Estimated by a model fitted to DFT

rhombohedral GaF3(10-14) deposited on rhombohedral Al4C3(0001) was studied in surrogate r2SCAN+rVV10, where its work of separation equals 0.69 J/m^2.
Within surrogate r2SCAN+rVV10, rhombohedral InSe(0001) deposited on delafossite CuCrO2(1-102) is found to have a work of separation of 0.41 J/m^2.
I41/amd Mo2N(100) on P21/c Ba2Bi2O5(100) was studied in surrogate r2SCAN+rVV10 (remark: this method failed a lab check: work of separation), where its work of separation equals 1.45 J/m^2.
Within surrogate r2SCAN+rVV10, marcasite-type CuSe2(101) deposited on antifluorite Mg2Si(110) (remark: this method failed a lab check: work of separation) is found to have a work of separation of 1.35 J/m^2.
fcc Cu(111) deposited on B27-TiB(210) was studied in surrogate r2SCAN+rVV10, where its work of separation equals 3.4 J/m^2.
Within surrogate r2SCAN+rVV10, monoclinic Sr2Ru3O10(100) deposited on trigonal ZrS2(0001) (remark: this method failed a lab check: work of separation) is found to have a work of separation of 0.39 J/m^2.
hexagonal WC(11-20) deposited on rock-salt KI(100) was studied in surrogate r2SCAN+rVV10 (remark: this method failed a lab check: work of separation), where its work of separation equals 0.75 J/m^2.
Within surrogate r2SCAN+rVV10, Nb(110) bonded to TaN-terminated TaN(0001) (ε-TaN type) (remark: this method has passed no lab check, and failed one on pairs that react) is found to have a work of separation of 4.16 J/m^2.
Within surrogate r2SCAN+rVV10, Pm-3m HoTl(110) on I41/amd NbBO4(110) (remark: this method failed a lab check: work of separation) is found to have a work of separation of 1.8 J/m^2.
Within surrogate r2SCAN+rVV10, hcp Lu(10-10) deposited on cubic ZrRh3(110) is found to have a work of separation of 4.97 J/m^2.
Within surrogate r2SCAN+rVV10, P63/mmc Nb2AlC(0001) on R-3m PtCoO2(01-12) is found to have a work of separation of 4.29 J/m^2.
F-43m GaN(110) on P-43m Cu3NbS4(110) was studied in surrogate r2SCAN+rVV10, where its work of separation equals 0.96 J/m^2.
tetragonal Nb5Te4(110) deposited on cubic YH2(111) was studied in surrogate r2SCAN+rVV10, where its work of separation equals 0.99 J/m^2.
orthorhombic BaCO3(101) deposited on tetragonal Ba4Sb2O(001) was studied in surrogate r2SCAN+rVV10, where its work of separation equals 0.91 J/m^2.
Within surrogate r2SCAN+rVV10, tetragonal SrNb4O6(001) deposited on A15 Nb3Te(100) is found to have a work of separation of 1.72 J/m^2.
Within surrogate r2SCAN+rVV10, cubic LaH2(111) deposited on hexagonal CaAgP(0001) (remark: this method failed a lab check: work of separation) is found to have a work of separation of 0.76 J/m^2.